At the ML-r²SCAN+rVV10 level, TiAlN₂(001) [rock salt (100)] deposited on CsH(100) (remark: this method failed a lab check) shows a work of separation of 0.58 J m⁻².
According to ML-RPBE, the (123) facet of VIr₂Al₈ [Immm] has a RPBE-calculated adsorption energy E_ads for CO of -1.58 eV.
At the ML-HSE06 hybrid DFT level, Ba11SrMgSb5P [C2/m] shows an estimated VBM–CBM gap of 0.00 eV.
According to ML-r2SCAN meta-GGA, the (110) facet of ZrTa₅C₂ [C2] has a surface formation energy of 2.78 J m⁻².
At the ML-r²SCAN+rVV10 level, the (110) surface of Na13Ti2 [P-1] shows a workfunction of 2.74 eV.
At the ML-HSE06 hybrid DFT level, a bromine-for-phosphorus substitution in NaCaPS₄ [P2₁/m] (remark: further charges may be stable) shows a (0/+) level relative to the valence band maximum of 1.34 eV.
At the ML-r2SCAN meta-GGA level, amorphous SiO₂ with a Pb₃Sc overlayer (remark: a learned potential made the glass; this method failed a lab check) shows an effective workfunction Φ_eff of 3.91 eV.
According to ML-r2SCAN meta-GGA, the (211) facet of Ag₂Al₃ [I4/mmm] has a workfunction of 4.25 eV.
According to ML-r²SCAN+U, Ca₂Ni₃O₈ [P4₃32] (calculated at 300 K) has a lattice thermal conductivity κl in the absence of isotopic disorder of 15.6 W m-1 K-1.
According to ML-r²SCAN+rVV10, CuPd(110)/VSi₂(11−21) (C40 structure) (remark: this method failed a lab check) has a work of separation of 3.66 J m⁻².
At the ML-r²SCAN with HSE06's shift level, amorphous Zr₀.₆₉Y₀.₁₈B₀.₁₃O₁.₈₄₅ (remark: a learned potential made the glass; this method failed a lab check) shows an estimated Tauc gap of 5.18 eV.
According to ML-r2SCAN meta-GGA, Mg₆Cd₂Hg₄S₉O₃ [Pm] has an estimated VBM–CBM gap of 1.22 eV.